A machine-learned model estimated all of the following values to approximate the stated functional; they are not calculations or measurements. Some random noise has been added.

The interfacial work of separation (both surfaces relaxed, impurity retained by the one that binds it more strongly) for an interface holding 2.7e14 Cl atoms per square centimetre between Ag(111) and α-MoB-type MoB(110) (remark: not checked against measurements), according to ML-estimated r2SCAN, is about 0.6 J/m2.
The predicted film-substrate work of separation (including relaxation, with the impurity remaining on the surface where it is more stable) for Ir(111) on CaSnO3(001) (orthorhombic perovskite structure) with 1.0e15 F atoms per square centimetre between them (remark: not checked against measurements), using ML-estimated r2SCAN, is 1.6 J/m².
Checked the ML-estimated r2SCAN relaxed interfacial work of separation for C-ended tungsten carbide-type WC(0001) covered first with 6.2 H atoms per square nanometre and then with Ru(0001) (remark: not checked against measurements) and got 3.32 J/m2.
With the ML-estimated r2SCAN functional, the relaxed work of separation (impurity left on the energetically preferred surface) for Pd(111) deposited over 7.5e14 O atoms per square centimetre on A-type sesquioxide-type La2O3(0001) (remark: not checked against measurements) works out to 1.1 J/m2.
The ML-estimated r2SCAN+rVV10 number for the impurity-modified work of separation of an interface holding 0.20 ML of B between Nb(110) and Ti-ended 211 MAX-type Ti2AlN(0001) (remark: this method has passed no lab check, and failed one on pairs that react) is about 5.20 J/m².
Question: For Os(0001) on RuSi(110) (caesium chloride structure) with a sheet density of 4.8e14 O atoms per cm² trapped beneath the film (remark: not checked against measurements), what is the relaxed work of separation in ML-estimated r2SCAN? Answer: 2.13 J/m2.
System: Ir(111) on OsO2(110) (rutile structure) with S at a coverage of 0.40 ML between them (remark: not checked against measurements); functional: ML-estimated r2SCAN; relaxed work of separation (cost per unit area of detaching the film, with the impurity on the more favourable face): 0.37 J/m².
Within ML-estimated r2SCAN, the work of separation (relaxed, with the impurity staying on whichever surface gives the lower energy) for Co(0001) bonded to fluorite-type ThO2(111) with O at 1/4 monolayer coverage in between (remark: not checked against measurements) comes to 0.7 J/m².
Checked the ML-estimated r2SCAN+rVV10 separation energy per unit area (after relaxation, impurity kept on the side that minimizes the energy) for a film of Al(111) on TaN(11-20) (ε-TaN structure) with an amount of Mn equivalent to 0.72 ML at the interface (remark: this method has passed no lab check, and failed one on pairs that react) and got 2.68 J/m².
Entry for the Rh(001)/LaAlO3(10-10) (rhombohedral perovskite structure) interface after the addition of Si at an areal density of 3.6 nm^-2 (remark: not checked against measurements): ML-estimated r2SCAN film-substrate work of separation (including relaxation, with the impurity remaining on the surface where it is more stable) = about 1.3 J/m².
The table lists the ML-estimated r2SCAN interfacial work of separation for CuAu(101) on Ru-ended caesium chloride-type RuSi(111) with Cl at 0.81 monolayer coverage between them (remark: not checked against measurements) as 1.3 J/m2.
In this work, the work of separation (relaxed, with the impurity staying on whichever surface gives the lower energy) for TiSi2(111) (C54 structure) coated with Sb(0001), with S at a coverage of 2.14 ML at the boundary (remark: this method has passed no lab check, and failed one on pairs that react) at the ML-estimated r2SCAN+rVV10 level is 0.5 J/m².
At the ML-estimated r2SCAN+rVV10 level, the relaxed adhesion energy (work per area to split the interface, minimized over which surface keeps the impurity) for the Cr(110)/Y2O3(110) (bixbyite structure) stack with O at 2/3 monolayer coverage between the layers (remark: this method failed a lab check: a work of adhesion's change between two substrates) is 0.70 J/m².
For the TiN(001)-on-Ti-ended 312 MAX-type Ti3SiC2(0001) interface carrying 4.1e14 C atoms per square centimetre (remark: this method has passed no lab check, and failed one on pairs that react), the relaxed work of adhesion expected from ML-estimated r2SCAN+rVV10 is about 2.23 J/m2.
Turning to Sb(0001) on Nb-ended NbB2(0001) (aluminium diboride structure) with 9.2 atoms/nm² of F between them (remark: not checked against measurements), the ML-estimated r2SCAN relaxed adhesion energy (work per area to split the interface, minimized over which surface keeps the impurity) amounts to 0.1 J/m².
Note on Ni(111) bonded to Si3N4(0001) (α-silicon nitride structure) with 13.5 atoms/nm² of Mn in between (remark: this method failed its lab check): separation energy per unit area (after relaxation, impurity kept on the side that minimizes the energy) with ML-estimated r2SCAN+rVV10 is 3.0 J/m2.
The ML-estimated r2SCAN number for the relaxed work of adhesion of the In(101)/polar orthorhombic hafnia-type HfO2(100) boundary decorated with F impurities at 1.2e15 cm⁻² (remark: not checked against measurements) is about 1.6 J/m2.
In ML-estimated r2SCAN, the work of separation after relaxation associated with Ag(001) bonded to ζ-Fe2N-type V2C(110) with 0.44 ML of F in between (remark: not checked against measurements) is 0.4 J/m².
